Estimated by a model fitted to DFT

The nearest-neighbour configuration of Mo substituting for Ga and substitutional Ti on the Ga site in monoclinic Ga2O3 was studied in estimated HSE06 (remark: shallow levels aren't counted), where its +1/0 charge-state transition energy above the VBM equals 3.53 eV.
Within ML-HSE06, La on Ga's site next to Si on N's site in wurtzite GaN (remark: shallow levels aren't counted) is found to have a +4/+3 level, VBM-referenced of 0.41 eV.
P on Si's site next to interstitial vanadium (V, which isn't a vacancy) in diamond cubic Si (Fd-3m) was studied in ML-HSE06 hybrid DFT (remark: shallow levels aren't counted), where its (+2/+1) defect level above the top of the valence band equals 0.49 eV.
Interstitial C next to interstitial Cr in monoclinic ZrO2 was studied in estimated HSE06 (remark: shallow levels aren't counted), where its ε(+6/+5) referenced to the valence band edge equals 2.16 eV.
A complex of Zn substituting for Al and Zr at an Al site in wurtzite AlN was studied in estimated HSE06, where its binding energy of the neutral pair equals 4.36 eV.
Within ML-HSE06, S at a site normally held by O directly beside a vacancy on the O sublattice in θ-Al2O3 is found to have a charge-neutral pair binding energy of 0.29 eV.
Within surrogate HSE06, Br replacing an O atom next to S on the O site in monoclinic HfO2 (P21/c) is found to have a binding energy (positive if they attract) (Br_O(+1) + S_O(0) → Br_O–S_O(+1)) of 0.49 eV.
Sn_Si–V_Si pair carrying total charge +2 in SiC (P63mc) (4H) was studied in surrogate r2SCAN, where its energy barrier for diffusion (excluding formation) equals 6.66 eV.